rhombohedral NiNaAsO₄ [R-3], neutral O vacancy, under oxygen-rich conditions / ML-r²SCAN / defect formation enthalpy ΔH_f: 2.58 eV
Pb3NiRu2O9 [P63/mmc], neutral O vacancy, O-rich / ML-r²SCAN+U / defect formation enthalpy ΔH_f: 2.35 eV
LaB6 [Pm-3m], neutral La vacancy, La-rich / ML-r²SCAN / defect formation enthalpy ΔH_f: 4.14 eV
monoclinic In₃Cs₆As₄P [C2/c], neutral As vacancy, under arsenic-rich conditions / ML-r²SCAN / defect formation enthalpy ΔH_f: 2.08 eV
rhombohedral PtSe [R-3m], neutral Se vacancy, under selenium-rich conditions / ML-r²SCAN+rVV10 / defect formation enthalpy ΔH_f: 2.57 eV
tetragonal NiCu₈InZn₅ [P-4], neutral In vacancy, under indium-rich conditions / ML-r²SCAN / defect formation enthalpy ΔH_f: 1.09 eV
trigonal GaInAg₂S₄ [P-3m1], neutral S vacancy, under sulfur-rich conditions / ML-r²SCAN / defect formation enthalpy ΔH_f: 1.34 eV
monoclinic NaPS₂ [P2₁/c], neutral S vacancy, under sulfur-rich conditions / ML-r²SCAN / defect formation enthalpy ΔH_f: 1.33 eV
chalcopyrite CuBS₂, neutral B vacancy, under boron-rich conditions / ML-r²SCAN / defect formation enthalpy ΔH_f: 2.35 eV
Y4Cu3Bi2As6Au [P63mc], neutral As vacancy, As-rich / ML-r²SCAN+rVV10 / defect formation enthalpy ΔH_f: 1.93 eV
K2YCu5Tc3S10 [R3], neutral S vacancy, S-rich / ML-r²SCAN+D4 / defect formation enthalpy ΔH_f: 2.98 eV
monoclinic TiGe₂Si₉N₁₆ [Pm], neutral N vacancy, under nitrogen-rich conditions / ML-r²SCAN / defect formation enthalpy ΔH_f: 3.67 eV
tetragonal WRuO₄N [P4₂/ncm], neutral W vacancy, under tungsten-rich conditions / ML-r²SCAN / defect formation enthalpy ΔH_f: 7.00 eV
monoclinic CoTi₃Te [P2₁/m], neutral Te vacancy, under tellurium-rich conditions / ML-r²SCAN+rVV10 / defect formation enthalpy ΔH_f: 3.83 eV
trigonal Ti₆O [P-31c], neutral Ti vacancy, under titanium-rich conditions / ML-r²SCAN / defect formation enthalpy ΔH_f: 2.77 eV
monoclinic Cr₃Mg₂Li₃Si₄O₁₆ [C2/m], neutral O vacancy, under oxygen-rich conditions / ML-r²SCAN / defect formation enthalpy ΔH_f: 5.63 eV
tetragonal CuCaSb₂ [P4/nmm], neutral Sb vacancy, under antimony-rich conditions / ML-r²SCAN / defect formation enthalpy ΔH_f: 0.74 eV
orthorhombic MoSmN₃ [Pna2₁], neutral N vacancy, under nitrogen-rich conditions / ML-r²SCAN / defect formation enthalpy ΔH_f: 1.32 eV
tetragonal Pb₅Ba₆N [P4/nmm], neutral Ba vacancy, under barium-rich conditions / ML-r²SCAN / defect formation enthalpy ΔH_f: 2.28 eV
Ge2(CN2)N2 [Pbca], neutral N vacancy, N-rich / ML-r²SCAN / defect formation enthalpy ΔH_f: 2.16 eV
monoclinic TlAsOBr₂Cl₂ [C2], neutral O vacancy, under oxygen-rich conditions / ML-r²SCAN+rVV10 / defect formation enthalpy ΔH_f: 2.22 eV
trigonal GeB₄S₇ [P-3m1], neutral Ge vacancy, under germanium-rich conditions / ML-r²SCAN+rVV10 / defect formation enthalpy ΔH_f: 1.02 eV
hexagonal SmCsO₂ [P6₃/mmc], neutral O vacancy, under oxygen-rich conditions / ML-r²SCAN / defect formation enthalpy ΔH_f: 6.60 eV
cubic Bi₃Ba₄LiO₁₂ [Im-3m], neutral O vacancy, under oxygen-rich conditions / ML-r²SCAN / defect formation enthalpy ΔH_f: 1.22 eV